Approximate values from a learned model for materials that may not exist

ML-r2SCAN+rVV10 gives silver ditungstate (space group Fd-3m) an estimated band gap of 0.69 eV. ML-r2SCAN+rVV10 predicts that amorphous Ge48S23Sb17Se12 (remark: a learned potential made the glass) has a density of 4.67 g/cm³. ML-r2SCAN meta-GGA gives PdTa4S8 (space group P63/mmc) a shear modulus of 42.3 GPa. ML-r2SCAN+rVV10 gives a nickel (111) contact to molybdenum ditelluride monolayer a unrelaxed work of separation of 1.37 J/m². ML-r2SCAN meta-GGA gives AgCaGe3Y (space group Fmmm) a shear modulus of 39.5 GPa. ML-r2SCAN, averaged at 300 K, over all directions predicts that AlLaMgO4 (space group I4mm) has a mean hole mass of 1.63 mₑ. ML-r2SCAN+rVV10 with HSE06 band edges gives Cl on O's site in CdMoTeO6 (space group P-421m) (remark: further charges may be stable) a transition level above valence band (0/-1) of 3.65 eV. ML-r2SCAN meta-GGA predicts that amorphous Te0.65Si0.35O2 (remark: a learned potential made the glass) has a static dielectric constant of 13.6.